These calculated values have been blurred a little, so none is exact

Within approximate HSE06, substitutional N on the C sublattice paired with a vacant C site in cubic diamond (C) is found to have a pair binding energy for a Fermi level at mid-gap of 3.52 eV.

Within approximate HSE06, a nearest-neighbor pair of an extra, interstitial N atom and substitutional F on the O sublattice in monoclinic HfO2 (remark: F_O–N_i can rearrange into a lower defect; N_i can rearrange into a lower defect) is found to have a binding energy of the complex formed via F_O(+1) + N_i(+3) → F_O–N_i(+4) of -0.43 eV.

Within approximate HSE06, C on Si's site next to a vacancy of Si in zinc-blende SiGe (an ordered alloy) (remark: C_Si–v_Si(-2) can rearrange into a lower defect; C_Si–v_Si can rearrange into a lower defect; C_Si(0) can rearrange into a lower defect) is found to have a binding energy (positive if they attract) (C_Si(0) + v_Si(-2) → C_Si–v_Si(-2)) of 0.62 eV.

The C_O-Ti_Ga pair in β-Ga2O3 was studied in approximate HSE06 (remark: C_O–Ti_Ga(+6) has rearranged away from the named sites; C_O–Ti_Ga(+6) may not be converged; the host may rearrange around C_O–Ti_Ga(+6); C_O(+5) may not be converged), where its complex binding energy for total charge +6 equals -1.38 eV.